compound	symmetry	case	method	remark	result
PdPtNb	P4mm, tetragonal	-	ML-DFT-r2SCAN	-	reflectance trough wavelength 577 nm
BaSnO3(100) [Pm-3m] covered by MoTe2(0001) [P63/mmc]	-	-	ML-r2SCAN+rVV10	-	minimum atom–atom distance between film and substrate 3.15 angstrom
zinc selenide	F-43m, cubic	N on the Se site (N_Se)	ML-DFT-HSE06	further charges may be stable	(+/0) thermodynamic transition level below the conduction band edge 2.47 eV
VLi7F12	P-4m2, tetragonal	-	ML-r2SCAN shifted to the HSE06 gap	-	α_dir(589 nm) 0.0 per μm
barium vanadium sulfide	Pm-3m, cubic	-	ML-DFT-r2SCAN	-	imaginary dielectric function ε_2 (interband only) at 2 eV 8.1
InGaSb2(100) [P-4m2] [zincblende (110)] on top of MgO(100) [Fm-3m]	-	-	ML-r2SCAN+rVV10 with HSE06 band edges	-	CBO (InGaSb2 relative to MgO) -4.41 eV
BaSrCa2	P-1	-	ML-DFT-r2SCAN	-	imaginary dielectric function ε_2 (interband only) at 0.5 eV 70
NiBa2F6	P42/mnm, tetragonal	-	ML-r2SCAN+U shifted to the HSE06 gap	-	zero-frequency electronic refractive index 1.495
B8H8ClNO	C2/m, monoclinic	-	ML-r2SCAN+rVV10	-	energy offset of the second conduction band from the first 0.06 eV
Fm-3m Mg2Si(111) on Fm-3m Ba2MgWO6(111)	-	-	ML-r2SCAN+rVV10 with HSE06 band edges	-	CBO (Mg2Si relative to Ba2MgWO6) 0.19 eV
RhInSn	F-43m	-	ML-DFT-r2SCAN	-	root mean square (RMS) electron velocity on the Fermi surface 9.4 ×10⁵ m/s
ZnCoGa	P-62m, hexagonal	-	ML-DFT-r2SCAN	-	volume-normalised absorption cross-section of a small spherical particle in water over 400–700 nm 12.8 μm²/μm³